Surrogate-model predictions for known or invented materials (not simulated directly):

With ML-r2SCAN+rVV10, we obtain for amorphous Al0.57Mg0.22La0.21O0.91N0.32 (remark: a learned potential made the glass) a Young's modulus of 124 GPa.

Calculations on amorphous 52.8SiO2·25.8Al2O3·21.4GeO2 with ML-r2SCAN+rVV10 (remark: a learned potential made the glass) yield a Young's modulus of 81 GPa.